Surrogate-model predictions

1. monoclinic HfO₂ (P2₁/c, no. 14), P-for-Hf substitution paired with F at an interstitial site (P_Hf–Fᵢ): ML-estimated HSE06 (remark: shallow levels aren't counted) (-2/0) charge transition level above the VBM 4.3 eV
2. Si, substitutional Pd impurity paired with a substitutional Zn impurity (Pd_Si–Zn_Si): ML-estimated HSE06 (remark: shallow levels aren't counted) (-1/0) charge transition level above the VBM 0.93 eV